Surrogate-model predictions

Task: estimate the ML-predicted r2SCAN+rVV10 result for Pm-3n Mo3Ga(100) on I4/mmm NbPd3(001).
Answer: work of separation 4.6 J m⁻²